Wherever a method is named below, the value is a machine-learned estimate of what it would give, not a calculation or measurement. Some random noise has been added.

ML-estimated r2SCAN interfacial work of separation for the Rh(111)/LiNbO3(11-20) (lithium niobate structure) boundary decorated with S at an areal density of 5.7 nm^-2 (remark: not checked against measurements): 0.0 J/m².
System: the Co(0001)/molybdenum disilicide-type MoSi2(001) stack with a sheet density of 1.3e15 N atoms per cm² between the layers (remark: this method has passed no lab check, and failed one on pairs that react); functional: ML-estimated r2SCAN+rVV10; relaxed separation energy per unit area: about 2.25 J/m2.
For the Pb(111)/scheelite-type CaMoO4(112) interface after the addition of C at 3.4 atoms per nm² (remark: not checked against measurements), ML-estimated r2SCAN gives the interfacial work of separation as 0.0 J/m2.
The value we adopt for the ML-estimated r2SCAN+rVV10 relaxed work of adhesion of Os(0001)/B-ended TiB2(0001) (aluminium diboride structure) with 10.8 C atoms per square nanometre between film and substrate (remark: this method has passed no lab check, and failed one on pairs that react) is about 4.48 J/m².
For Mg(0001) in contact with rock salt-type LiF(110) across an interface containing 3.8 atoms/nm² of Cl (remark: not checked against measurements), the relaxed adhesion energy (work per area to split the interface, minimized over which surface keeps the impurity) at the ML-estimated r2SCAN level of theory is 0.37 J/m2.
In this work, the relaxed work of separation for an interface holding 10.5 atoms/nm² of F between Pt(001) and Hf-ended SrHfO3(010) (orthorhombic perovskite structure) (remark: this method failed a lab check: a work of adhesion's change between two substrates) at the ML-estimated r2SCAN+rVV10 level is about 1.7 J/m2.
The work of separation after relaxation obtained with ML-estimated r2SCAN+rVV10 for C54-type TiSi2(111) covered first with an amount of Mg equivalent to 0.20 ML and then with CuAu(101) (remark: this method has passed no lab check, and failed one on pairs that react) is 2.14 J/m².
For Pb(001) on rock salt-type TaN(110) with 11.0 S atoms per square nanometre where the two meet (remark: this method has passed no lab check, and failed one on pairs that react), the ML-estimated r2SCAN+rVV10 relaxed interfacial work of separation is 1.3 J/m².
The entry for Sb(0001) in contact with tugarinovite-type WO2(111) across an interface containing O at an areal density of 10.9 nm^-2 (remark: not checked against measurements) records the ML-estimated r2SCAN work of separation (relaxed separated slabs minus the joined interface, per unit area, with the impurity on its preferred side) as 0.14 J/m2.
ML-estimated r2SCAN relaxed film-substrate work of separation for an interface holding 1.67 ML of F between Ba(110) and B-ended aluminium diboride-type VB2(0001) (remark: not checked against measurements): about 2.42 J/m2.
The ML-estimated r2SCAN functional places the impurity-modified work of separation for Bi(0001) bonded to Al-ended 211 MAX-type Nb2AlC(0001) with an amount of H equivalent to 0.43 ML in between (remark: not checked against measurements) at 0.6 J/m2.
Within ML-estimated r2SCAN, the relaxed work of separation (cost per unit area of detaching the film, with the impurity on the more favourable face) for rutile-type IrO2(110) coated with Ni(111), with C at a dose of 5.0e14 cm^-2 at the boundary (remark: not checked against measurements) comes to about 2.2 J/m2.
We report the ML-estimated r2SCAN+rVV10 relaxed separation energy per unit area for Pb(001) bonded to Ta-ended TaB2(0001) (aluminium diboride structure) with 1.75 ML of B in between (remark: this method has passed no lab check, and failed one on pairs that react) as 2.1 J/m².
Checked the ML-estimated r2SCAN relaxed separation work for the Tl(0001)/delafossite-type PtCoO2(11-20) boundary decorated with S impurities at 3.5e14 cm⁻² (remark: not checked against measurements) and got 1.0 J/m².
For CuAu(101) on TaN(110) (rock salt structure) with F at a coverage of 0.58 ML where the two meet (remark: not checked against measurements), the relaxed film-substrate work of separation expected from ML-estimated r2SCAN is 0.1 J/m2.
